Estimates, from a fitted model

For each compound: ML-estimated fusion temperature [K]; ML-estimated formation enthalpy per atom [eV/atom]; ML-estimated thermal conductivity κ [W/(m K)]; ML-estimated volume per atom [Å³]; ML-estimated rigidity modulus [GPa]
CeBr2.25Cl0.75, 1000 -2.42 0.80 30 14
Li2RbSb [Fm-3m, cubic], 1000 -0.62 2.07 27 12
Fe2O(SeO4)2, 960 -1.11 4.30 13.0 33
barium chlorate, 620 -0.89 1.56 16.2 11
RbH6ClO7, 400 -0.84 0.90 11.5 7.4
F5H4Na, 310 -1.97 2.56 10.6 8
Ag3Li, 1100 -0.12 200 16.3 25
Pr26Rh8In9, 1100 -0.60 1.56 28 21
HgI14Sn3, 460 -0.39 0.384 44 5.5
indium molybdate, 1200 -1.93 3.58 17.7 18
calcium bromide iodide, 1000 -2.10 1.40 37 8
Cl6ErLi3, 830 -2.31 1.09 21 14
Al8Co2Ti, 1400 -0.42 18.8 14.7 80
Ru13Y57, 1400 -0.23 2.00 28 26
ZrAu, 1900 -0.59 36.9 19.6 61
K2La2Sb2S6.75Se2.25, 1000 -1.26 0.86 28 14
Ba4Cd3Hf3Hg12Te25, 1100 -0.67 0.309 33 14
GdI6Na3 [Fm-3m, cubic], 820 -1.52 0.65 39 6.7
antimony pentafluoride, 370 -2.26 2.57 15.1 14
Lu2S7Si2, 1500 -1.49 2.45 22 26
In4PbTe3 [I4/mcm, tetragonal], 800 -0.33 4.19 30 18
Ga6Ge3Rb2Te14, 890 -0.47 0.81 33 12
Fe2Pd [Fd-3m, cubic], 1500 -0.07 59 13.3 60
ClIrYb, 1500 -1.47 2.19 21 37
Sm3GaCoTe7, 1300 -1.13 0.80 29 23
Co0.86Ir0.14O2, 1100 -1.02 12.8 10.3 51
CoBi2, 890 0.08 1.82 23 35
Br2Te, 490 -0.32 0.97 34 7.5
F6K3La, 1200 -3.56 1.82 19.3 16
Ir5Ge4 [I41/a], 1500 -0.27 6.7 15.1 75
K2O5, 610 -0.82 1.31 17.3 9
Na2S3Si, 980 -1.23 1.56 23 13